These calculated values have been blurred a little, so none is exact

| crystal | case | functional | double donor level (2+/+) above E<sub>v</sub> [eV] |
|---|---|---|---|
| m-HfO<sub>2</sub> | pair made of an Al-for-Hf substitution and a Cu interstitial | approximate hybrid DFT (HSE06) | 0.93 |